- LaCu2 on β-Ga2O3(001): ML-r²SCAN interface energy per unit area -2.9 J/m^2
- IrGa–In2AsP(110) interface: ML-r²SCAN interface energy per unit area 0.7 J/m^2
- CoIn2–InGaAs2(110) interface: ML-r²SCAN interface energy per unit area 0.6 J/m^2
- RhGe–Si(001) interface, with segregated S: ML-r²SCAN interface energy per unit area 0.5 J/m^2
- LaGe–In2AsP(110) interface: ML-r²SCAN interface energy per unit area -0.6 J/m^2
- MgRh–ZnS(110) interface: ML-r²SCAN interface energy per unit area 0.2 J/m^2
- Ni4B3 on InAlP2(001): ML-r²SCAN interface energy per unit area 1.1 J/m^2
- ZrRu–Si(001) interface, with segregated Sc: ML-r²SCAN interface energy per unit area 0.3 J/m^2
- ZrZn2 on diamond(001): ML-r²SCAN interface energy per unit area 3.3 J/m^2
- Au2Pb–ZnO(10-10) interface: ML-r²SCAN interface energy per unit area 0.7 J/m^2
- Sm–InP(001) interface: ML-r²SCAN interface energy per unit area -3.6 J/m^2
- SrVO3–GaAs(001) interface: ML-r²SCAN interface energy per unit area -0.2 J/m^2
- Tl–AlGaN2(0001) interface: ML-r²SCAN interface energy per unit area 1.6 J/m^2
- PdSn–GaSb(001) interface: ML-r²SCAN interface energy per unit area 0.6 J/m^2
- YPd3–AlAs(001) interface: ML-r²SCAN interface energy per unit area 0.4 J/m^2
- Cd–AlN(000-1) interface: ML-r²SCAN interface energy per unit area 1.7 J/m^2
- ZrB2 on CdZnTe2(001): ML-r²SCAN interface energy per unit area 1.6 J/m^2
- Er2Pt–N-terminated diamond(111) interface: ML-r²SCAN interface energy per unit area 3.4 J/m^2
- TiPdGe–SiGe(110) interface: ML-r²SCAN interface energy per unit area 0.9 J/m^2
- YSi on CdTe(001): ML-r²SCAN interface energy per unit area -0.3 J/m^2
- TaB–β-Ga2O3(-201) interface: ML-r²SCAN interface energy per unit area 0.5 J/m^2
- Au5Sn–β-Ga2O3(100) interface: ML-r²SCAN interface energy per unit area 1.0 J/m^2
- ScP–GaAs(110) interface: ML-r²SCAN interface energy per unit area 0.6 J/m^2
- SrVO3–InGaP2(001) interface: ML-r²SCAN interface energy per unit area -0.1 J/m^2
- VRh3–ZnSe(001) interface: ML-r²SCAN interface energy per unit area 1.1 J/m^2
- VB2–AlSb(001) interface: ML-r²SCAN interface energy per unit area 1.6 J/m^2
- Mo2S3–AlGaAs2(110) interface: ML-r²SCAN interface energy per unit area 0.6 J/m^2
- ZrW2 on AlN(0001): ML-r²SCAN interface energy per unit area 1.8 J/m^2
- PdSb–BAs(110) interface: ML-r²SCAN interface energy per unit area 1.2 J/m^2
- PdIn–diamond(111) interface: ML-r²SCAN interface energy per unit area 4.1 J/m^2
- Pt3Pb–ZnO(10-10) interface: ML-r²SCAN interface energy per unit area 0.8 J/m^2
- TiPt3–N-terminated diamond(110) interface: ML-r²SCAN interface energy per unit area 5.0 J/m^2